Estimates for ideal, clean interfaces

estimated r²SCAN+rVV10 run on hexagonal cobalt (0001)/rhombohedral barium hexafluorogermanate (11-20) junction (remark: this method failed a lab check: work of separation) finished: ideal work of separation (W_sep) = 0.4 J m-2
estimated r²SCAN+rVV10 run on Pnma MoO3(100) on R-3c PrAlO3(01-12) finished: ideal work of separation (W_sep) = 1.35 J m-2
estimated r²SCAN+rVV10 run on cubic YPt3 (100)/orthorhombic CaAg (111) junction finished: ideal work of separation (W_sep) = 3.27 J m-2
estimated r²SCAN+rVV10 run on A15 trichromium silicide (110)/monoclinic hafnium trisulfide (001) junction (remark: this method failed a lab check: work of separation) finished: ideal work of separation (W_sep) = 3.17 J m-2
estimated r²SCAN+rVV10 run on rhombohedral PdCoO2 (01-15)/cubic TiIr3 (111) junction finished: ideal work of separation (W_sep) = 3.07 J m-2
estimated r²SCAN+rVV10 run on cubic tantalum nitride (100)/cubic lanthanum tristannide (110) junction finished: ideal work of separation (W_sep) = 1.23 J m-2
estimated r²SCAN+rVV10 run on C49 zirconium disilicide (010)/α-Li3N (11-20) junction (remark: this method failed a lab check: work of separation) finished: ideal work of separation (W_sep) = 2.7 J m-2
estimated r²SCAN+rVV10 run on I41md NbAs(001) on P21/m Ir4Si5(100) finished: ideal work of separation (W_sep) = 3.73 J m-2